The following values are all machine-learning estimates of the named functional's results, rather than calculations or measurements. Some random noise has been added.

The short answer is that the estimated r2SCAN interfacial segregation energy for Be on a host lattice site at the interface of SiGe(110) with an overlayer of RuO2 (remark: an idealized interface) is -2.1 eV.
The interface segregation energy (lowest-energy interface site minus semiconductor bulk site) that estimated r2SCAN assigns to a single Cr interstitial at the buried interface of Pt-covered Ge(110) (remark: an idealized interface) is -3.0 eV.
In this work, the segregation energy (dopant energy at the best interface site minus that inside the semiconductor) for the Fe interstitial at the interface between NiSi and SiGe(001) (remark: an idealized interface) at the estimated r2SCAN level is -2.3 eV.
The estimated r2SCAN segregation energy for Ir on Si(001) with an extra Mo atom between lattice sites at the interface (remark: an idealized interface) is about -2.4 eV.
Here the solute segregation energy (energy with the dopant at its preferred interface site less that with it in the semiconductor) for an extra Ni atom between lattice sites in the interfacial region of YGa/Ge(001) (remark: an idealized interface) is given by estimated r2SCAN as -2.27 eV.
System: substitutional Sb at the boundary between Si(111) and a film of TiAl2 (remark: an idealized interface); functional: estimated r2SCAN; segregation energy (best interface site versus semiconductor bulk, negative values favour pile-up): -0.7 eV.
For the segregation energy (dopant energy at the best interface site minus that inside the semiconductor) for Al on the Si sublattice at the interface of HfMo2 on SiGe(001) (remark: an idealized interface), the estimated r2SCAN value is about -1.0 eV.
The entry for the PdSn3/Si(001) interface with substitutional S (remark: an idealized interface) records the estimated r2SCAN bulk-to-interface transfer energy (dopant energy at the best interface site minus that in the semiconductor) as -3.2 eV.
The predicted segregation energy (energy change on moving the dopant from inside the semiconductor to its most stable interface site) for amorphous TiO2 on Si(001) with Ti at an interstitial site at the interface (remark: an idealized interface; a learned potential made the glass), using estimated r2SCAN, is about -1.6 eV.
What does estimated r2SCAN give for the segregation energy (negative when the best interface site is more stable than a site inside the semiconductor) of the Na interstitial where ErSi meets Si(110) (remark: an idealized interface)? 0.2 eV.
In the case of interstitial B at the interface that Si(110) forms with SrSi (relaxed from COD 1538529) (remark: an idealized interface), the best-site segregation energy from estimated r2SCAN is -3.7 eV.
Q: What is the estimated r2SCAN interface segregation energy for interstitial C at the interface that Ge(110) forms with Pt (remark: an idealized interface)? A: -2.2 eV.
The estimated r2SCAN result for the best-site segregation energy of the H interstitial in the interfacial region of YSb/Ge(001) (remark: an idealized interface) is about -1.3 eV.
The energy of segregation (dopant at the optimal interface site minus dopant in the semiconductor) that estimated r2SCAN assigns to Sn on the Si sublattice where Pt3Ga (relaxed from COD 1523390) meets Si(001) (remark: an idealized interface) is -0.22 eV.
[estimated r2SCAN] The best-site segregation energy (interface minus semiconductor interior) for the amorphous Sc0.9Hf0.1O1.55/Si(001) interface with the Cl interstitial (remark: an idealized interface; a learned potential made the glass) is about -6.4 eV.
